Read every value below as a machine-learned estimate of what the stated method would give, not as a calculation or measurement. Some random noise has been added.

Estimated DFT-HSE06 binding energy (positive if they attract) (between neutral defects) for Sn on Ge's site next to interstitial Al in alpha-quartz GeO2 (P3121): 1.9 eV.
In this work, the cumulative binding energy for a cluster of one In and two S substituted next to a vacancy in Si-I (remark: all defects neutral) at the estimated DFT-HSE06 level is 7.5 eV.
The table lists the estimated DFT-HSE06 pair binding energy (positive if bound) for neutral pair from neutral constituents for interstitial Hf next to interstitial O in zinc-blende GaAs (F-43m) as 1.6 eV.
Next is a pair made of an interstitial fluorine atom and a bromine atom occupying a sulfur lattice site (F$_\text{i}$–Br$_\text{S}$) in molybdenite (MoS$_2$) (P6$_3$/mmc, No. 194), where estimated DFT-HSE06 puts the pairing energy (neutral defects, > 0 is attractive) at 1.7 eV.
For the pair binding energy for neutral defects (positive means attraction) of Re on Zr's site next to interstitial Na in monoclinic ZrO2 (P21/c), estimated DFT-HSE06 yields 4.11 eV.
The interface segregation energy (referenced to the dopant inside the semiconductor, negative if the best interface site attracts it) that estimated DFT-r2SCAN assigns to interstitial zinc at the buried interface of Er-covered Si(111) (remark: an idealized interface) is about -2.9 eV.
This section concerns the nitrogen interstitial at the interface that SiGe(001) forms with EuSi₂ (remark: an idealized interface), whose segregation energy (best interface site versus semiconductor bulk, negative values favour pile-up) in estimated DFT-r2SCAN is -3.58 eV.
For the complex binding energy (energy cost of separating the pair) for neutral defects of a pair made of oxygen incorporated on the carbon sublattice and the carbon self-interstitial in 3C-SiC, estimated DFT-HSE06 yields 3.2 eV.
Turning to one chromium atom in an interstitial position bound to the Se4V cluster in diamond-cubic germanium, the estimated DFT-HSE06 trapping energy (energy released when the neutral cluster binds one more neutral interstitial) amounts to 1.6 eV.
Turning to phosphorus substituting for Si at the interface of Y₅Ge₃ on Si(111) (remark: an idealized interface), the estimated DFT-r2SCAN energy of segregation (dopant at the optimal interface site minus dopant in the semiconductor) amounts to -0.92 eV.
In the case of the Ir(001)/rock salt-type TiN(001) boundary decorated with manganese impurities at 1.0e15 cm⁻² (remark: this method has passed no lab check, and failed one on pairs that react), the work of separation (relaxed, with the impurity staying on whichever surface gives the lower energy) from estimated r2SCAN+rVV10 is 4.32 J/m^2.
This section concerns an interstitial nitrogen atom trapped by a complex of one vacancy and one Ge on adjoining lattice sites in diamond cubic Si (Fd-3m), whose interstitial binding energy (relative to the existing neutral cluster and a distant neutral interstitial, positive if bound) in estimated DFT-HSE06 is about 4.23 eV.
In the case of the Mn(i)–Fe(Si) complex in diamond cubic Si (Fd-3m, no. 227), the binding energy Eb (energy released on pairing) for neutral pair from neutral constituents from estimated DFT-HSE06 is 1.8 eV.
The estimated DFT-HSE06 prediction for the binding energy for neutral defects (> 0 is attractive) of Mg on Si's site next to N on C's site in 3C-SiC (F-43m) is about 3.4 eV.
